# Values estimated by a neural network

[ML-DFT-r2SCAN] MgCu4Al8 in I4/mmm: unscreened plasma energy of free electrons = 5.14 eV
[ML-r2SCAN+U+rVV10] Rb2FeP2O6 in C2/m: magnetisation = 0.006 T
[ML-DFT-r2SCAN] YOsO4 in P21/c: isochoric specific heat at 298 K = 0.332 J/(g K)
[ML-DFT-r2SCAN] LaCuB4 in Pbam: predicted band gap with spin-orbit coupling = 0.00 eV
[ML-r2SCAN shifted to the HSE06 gap + SOC] LiAl2Te3I in Cm: direct absorption at 589 nm = 0.0 per μm
[ML-DFT-r2SCAN] HoAsO4 in I41/amd: vibrational free energy (298 K) = 46 meV/atom
[ML-DFT-r2SCAN] Zr4AlBeO2 in P-6m2: interband ε2 (5 eV) = 6.70
[ML-DFT-r2SCAN] Ba2Ag4Ir3Sn in P-4m2: predicted band gap with spin-orbit coupling = 0.00 eV
[ML-DFT-r2SCAN] HfSc5Mo6 in Immm: daylight through a 10 nm film = 29.9 %
[ML-DFT-r2SCAN] Sr4Al6Bi2As2Rh9 in P-4m2: Poisson ratio = 0.331
[ML-r2SCAN+rVV10] melt-quenched amorphous B0.58Y0.26Ge0.16Ox (remark: a learned potential made the glass): mean coordination of the cations = 4.36
[ML-r2SCAN + SOC] Ba4Zr3TiO12 in P4/mmm: conduction spin splitting coefficient α = 0.0000 eV Å
[ML-DFT-r2SCAN] Cr2NiSn in Fm-3m, neutral missing Cr atom (v_Cr), Cr-rich limit: change of net moment = 3.56 μB
[ML-DFT-r2SCAN] Li8HfO6 in R-3: mean sound speed = 4.63 km/s
[ML-r2SCAN+rVV10] Ca4Si6SbN9 in R3, calculated at 300 K: lattice thermal conductivity = 3.33 W/(m K)
[ML-DFT-r2SCAN] Sc2Rh3GaSi4 in P-4m2: interband ε2 (1.5 eV) = 18.9
[ML-DFT-r2SCAN] Cr3NbSe8 in R-3m: resistivity times mean free path along best axis = 26.0 ×10⁻¹⁶ Ω m²
[ML-DFT-r2SCAN] GeRuZn2Ga in P4/mmm (remark: probably metallic, and in good metals electrons carry most of the heat): minimum lattice thermal conductivity = 0.87 W/(m K)
[ML-DFT-r2SCAN] Ti2IrPt in P-3m1: reflectance (650 nm) = 55.0 %
[ML-r2SCAN+rVV10] C6H12Mn2O12S2 in P-1: widest phonon gap = 1352 cm-1
[ML-DFT-r2SCAN] Mg3Sc5Ta8Ti2Si10 in P4/mmm: cohesive energy with spin-orbit coupling = 5.64 eV/atom
[ML-DFT-r2SCAN] Pt4GeZn5 in P4/mmm: lowest plasmon = 15.4 eV
[ML-r2SCAN with HSE06 band edges] Cu in contact with β-Ga2O3(100) (remark: this method failed a lab check): hole barrier = 3.58 eV
[ML-DFT-HSE06] C18H12N6O4Zn in C2: predicted band gap with spin-orbit coupling = 4.34 eV